Estimated by a model fitted to DFT

P-3m1 Ti2O(01-11) on Fm-3m Ag(110)
functional: surrogate r²SCAN+rVV10
work of separation (WoS): 2.24 J m⁻²

P6_3/mmc Ti2GaC(0001) grown on P2_13 CoSi(111)
functional: surrogate r²SCAN+rVV10
work of separation (WoS): 5 J m⁻²